Calculated results with some random noise added

Compound & Space group & Case & Theory & Remark & Result \\
\hline
CdTe & - & H(i), q = +1, zinc-blende & approximate r2SCAN & - & migration barrier (in all three dimensions) 0.65 eV \\
wurtzite AlN & P63mc & complex of a S atom occupying a N site and Y on the Al site & approximate HSE06 & - & complex binding energy, S_N(+1) + Y_Al(0) → S_N–Y_Al(+1) -0.33 eV \\
alpha-quartz GeO2 & P3121 & H_i-H_i complex & approximate HSE06 & - & binding energy (positive if they attract) (between neutral defects) 2.63 eV \\
α-Al2O3 & - & nearest-neighbor pair of a C_O substitution and carbon replacing an oxygen atom & approximate HSE06 & a level of C_O–C_O may be missing & binding energy (positive if they attract) (C_O(0) + C_O(+2) → C_O–C_O(+2)) 5.86 eV \\
monoclinic HfO2 & - & nearest-neighbor pair of a missing O atom and Sc in place of one Hf atom & approximate HSE06 & - & binding energy (positive if they attract) (Sc_Hf(-1) + v_O(-1) → Sc_Hf–v_O(-2)) -0.27 eV \\
α-GaN & - & Si on the Ga site paired with the Ga vacancy & approximate HSE06 & - & binding energy associated with Si_Ga(+1) + v_Ga(-3) → Si_Ga–v_Ga(-2) 1.79 eV \\
beta-Ga2O3 & C2/m & vacancy on the Ga sublattice adjacent to the Zn-on-Ga substitution & approximate HSE06 & Zn_Ga–v_Ga(+2) can rearrange into a lower defect; the host may rearrange around Zn_Ga–v_Ga(+2); Zn_Ga–v_Ga can rearrange into a lower defect; v_Ga(+1) can rearrange into a lower defect; the host may rearrange around v_Ga(+1); v_Ga can rearrange into a lower defect & stabilization energy of the pair in Zn_Ga(+1) + v_Ga(+1) → Zn_Ga–v_Ga(+2) 0.87 eV \\
cubic Y2O3 & Ia-3 & complex of calcium replacing an yttrium atom and a vacant oxygen site & approximate HSE06 & - & neutral complex dissociation energy 4.26 eV \\